Surrogate-model predictions:

With ML-r2SCAN, we obtain for Hf3SbN3 [P-31m] a net moment of 0.000 μB/atom.

Calculations on Cs2Zn3SnN4 [Cm] with ML-r2SCAN yield a net moment of 0.000 μB/atom.